According to ML-r2SCAN, the La–V exchange defect in LaV₃O₆ (space group P2₁/c) (charge: 0) has a close anti-site pair energy of 3.35 eV.